formula & method & result \\
\hline
trigonal SnSe$_{2}$(0001) covered by monoclinic Bi$_{2}$O$_{3}$(010) & ML-r2SCAN+rVV10 with HSE06 band edges & VBM of Bi$_{2}$O$_{3}$ relative to SnSe$_{2}$ 0.5 eV \\
cubic InP(100) covered by NaCl-type LiH(100) & ML-r2SCAN+rVV10 with HSE06 band edges & VBM of LiH relative to InP -1.2 eV \\
hexagonal BeO(11-20) covered by rhombohedral GeSb$_{2}$Te$_{4}$(0001) & ML-r2SCAN+rVV10 with HSE06 band edges & VBM of GeSb$_{2}$Te$_{4}$ relative to BeO 3.9 eV \\
β-TeO$_{3}$(01-12) covered by hexagonal ZnO(11-20) & ML-r2SCAN+rVV10 with HSE06 band edges & VBM of ZnO relative to TeO$_{3}$ 1.7 eV \\
zircon-type HfSiO$_{4}$(110) covered by monoclinic MgWO$_{4}$(010) & ML-r2SCAN+rVV10 with HSE06 band edges & VBM of MgWO$_{4}$ relative to HfSiO$_{4}$ 0.6 eV \\
PbFCl-type LaSF(101) covered by orthorhombic Y$_{3}$TaO$_{7}$(010), lattice match 2 & ML-r2SCAN+rVV10 with HSE06 band edges & VBM of Y$_{3}$TaO$_{7}$ relative to LaSF -0.7 eV \\
TiO$_{2}$(101) [I4$_{1}$/amd] covered by rhombohedral SrCN$_{2}$(01-12) & ML-r2SCAN+rVV10 with HSE06 band edges & VBM of SrCN$_{2}$ relative to TiO$_{2}$ 1.6 eV \\
cuprite Cu$_{2}$O(110) covered by tetragonal Ba$_{4}$As$_{2}$O(001), lattice match 2 & ML-r2SCAN+rVV10 with HSE06 band edges & VBM of Ba$_{4}$As$_{2}$O relative to Cu$_{2}$O 0.9 eV \\
Pm-3m ScF3(110) on Fd-3m La2Zr2O7(110) & ML-r2SCAN+rVV10 with HSE06 band edges & VBM of ScF$_{3}$ relative to La$_{2}$Zr$_{2}$O$_{7}$ -3.3 eV \\
R-3m TlSbTe2(01-12) on P-3m1 HfS2(0001) & ML-r2SCAN+rVV10 with HSE06 band edges & VBM of TlSbTe$_{2}$ relative to HfS$_{2}$ 1.7 eV \\
ferroelectric orthorhombic HfO$_{2}$(100) covered by rhombohedral IrF$_{3}$(01-12), lattice match 2 & ML-r2SCAN+rVV10 with HSE06 band edges & VBM of IrF$_{3}$ relative to HfO$_{2}$ 2.1 eV \\
foordite SnNb$_{2}$O$_{6}$(100) covered by cubic GaAs(110) & ML-r2SCAN+rVV10 with HSE06 band edges & VBM of GaAs relative to SnNb$_{2}$O$_{6}$ 0.9 eV \\